Approximate values from a learned model.

We ran ML-r²SCAN on the neutral Mo vacancy in Mo2Pd [#162] (molybdenum-rich environment) and found that its unrelaxed defect formation energy is 2.3 eV.
We ran ML-r²SCAN on the neutral Ba vacancy in AgBaGe [#44] (barium-rich environment) and found that its unrelaxed defect formation energy is 3.1 eV.